Surrogate-model predictions

crystal; symmetry; case; functional; remark; result
diamond cubic Si; Fd-3m; extra Li atom between lattice sites adjacent to interstitial Li; ML-HSE06; shallow levels aren't counted; transition level above valence band (+2/0) 0.96 eV
CdTe; -; interstitial Ge with charge 0, zinc-blende; ML-predicted r2SCAN; -; hopping barrier for long-range diffusion 0.5 eV
crystalline InGaZnO4, with Ga and Zn ordered in rows; -; nearest-neighbor pair of W substituting for Zn and a P_Ga substitution; ML-HSE06; shallow levels aren't counted; ε(+5/+4) referenced to the valence band edge 1.66 eV
SiGe, ordered as zinc blende (the real alloy is random); -; Cu_i defect immediately neighbouring a single Lu atom replacing Si; ML-predicted HSE06; shallow levels aren't counted; ε(+1/0) referenced to the valence band edge 0.02 eV
monoclinic HfO2; -; single Cu interstitial and Al on the Hf sublattice side by side; ML-estimated HSE06; -; pair binding energy at total charge +1 1.53 eV
SnO; P4/nmm; migration of interstitial molybdenum, tetragonal, charge +1; ML-predicted r2SCAN; -; activation energy for migration 1 eV
4H-SiC; -; As on the C sublattice as a nearest neighbour of the B_Si substitutional defect; estimated HSE06; -; equilibrium binding energy at the valence band's top 1.29 eV
θ-Al2O3; -; Mg in place of one Al atom paired with Zn at an Al site; ML-predicted HSE06; shallow levels aren't counted; ε(-1/-2) above the valence band maximum 1.68 eV
α-quartz SiO2; -; C_i interstitial paired with an extra, interstitial Na atom; ML-estimated HSE06; -; binding energy of the neutral pair 3.77 eV
beta-Si3N4; P63/m; first-neighbour pair formed by C at a site normally held by Si and a single Na interstitial; ML-predicted HSE06; -; binding energy (Fermi level at the conduction band's bottom) 2.16 eV
2H-MoS2; P63/mmc; Y on the Mo site paired with interstitial Li; ML-estimated HSE06; -; binding energy (positive if they attract) (Y_Mo(-2) + Li_i(+1) → Y_Mo–Li_i(-1)) 0.85 eV
AlAs; F-43m; Sr_Al-V_Al pair with charge -4, zinc-blende; ML-predicted HSE06; -; long-range migration barrier 2.29 eV
wurtzite GaN; P63mc; nearest-neighbor pair of a V_Ga vacancy and a Si_Ga substitution; surrogate HSE06; shallow levels aren't counted; 0/-1 level relative to the VBM 1.49 eV
zinc-blende ZnSe; -; In_Zn bound to a nearest-neighbour Zn vacancy carrying total charge -1; surrogate HSE06; -; migration barrier 1.57 eV
C; -; +2 state of Mo_C bound to a nearest-neighbour C vacancy, diamond-cubic; ML-predicted HSE06; -; hopping barrier for long-range diffusion 9.09 eV
HfZrO4; Pc; nearest-neighbor pair of substitutional Ta on the Zr sublattice and an In atom occupying a Zr site, an ordered alloy; ML-estimated HSE06; -; neutral-state association energy 4.27 eV
rock-salt MgO; -; scandium on the magnesium site next to interstitial carbon; surrogate HSE06; -; binding energy with the Fermi level at mid-gap 0.17 eV
wurtzite AlN; -; In on Al's site next to Mg on Al's site; ML-predicted HSE06; shallow levels aren't counted; position of the 0/-1 level above the VBM 0.73 eV
Si2N2O; Cmc21; substitutional La on the Si sublattice next to a V_Si vacancy; ML-predicted HSE06; shallow levels aren't counted; CBM-referenced depth of ε(-3/-4) 1.86 eV
rhombohedral LaAlO3; R-3c; tin substituting for lanthanum beside germanium replacing an aluminum atom; estimated HSE06; -; pair binding energy at total charge +2 -0.01 eV
β-Ga2O3; -; Fe on Ga's site next to Se on O's site; estimated HSE06; -; equilibrium binding energy at the conduction band's bottom 0.19 eV
bixbyite Sc2O3; -; nearest-neighbor pair of an extra, interstitial K atom and Zr at a Sc site; ML-estimated HSE06; shallow levels aren't counted; ε(0/-1) above the valence band maximum 5.67 eV
h-BN; P63/mmc; nearest-neighbour pair of Be substituting for B and the La-on-B substitution; ML-estimated HSE06; -; binding energy (positive if they attract) (Be_B(-1) + La_B(+1) → Be_B–La_B(0)) 1.56 eV
rutile GeO2; -; interstitially diffusing Sb in the +1 charge state; ML-predicted HSE06; -; diffusion barrier 1.16 eV